Estimates, from a fitted model

compound | ML-estimated band gap [eV]
Rb3Nd3P4S16 is 3.13
TlSc(PSe3)2 is 1.65
EuNbPb2O6 is 2.83
NdCl3O9 is 6.90
MgZn2Te3 (Cmc21, orthorhombic) is 2.63
Sr1.88Ta14.95Bi0.05O32 is 0.25
BaRu2O6 (P42/mnm, tetragonal) is 0.30
Sr3Te4 is 1.28
LiSmP2S6 is 2.66
TaTl3Te4 is 1.21
Li2SrSn0.25Ge0.75S4 is 3.47
Sr14C5Br6N14 is 3.74
CuSb0.86Bi0.14S2 is 1.27
Si0.79Sb0.21 is 0.70
Sr2SiPdO6 is 1.83
V4SiS8 is 0.47
Pd0.95Pt0.05Se is 0.36
NaCd4In5Te12 is 1.29
SnS0.55Se0.45 is 0.98
Li0.9Ag0.1F (Fm-3m, cubic) is 6.91
LiNb0.6Ta0.4O3 is 3.96
Tl3SbO3 (R3m, rhombohedral) is 2.13
Ba2FeIO3 is 2.11
CsCdPSe3 is 2.34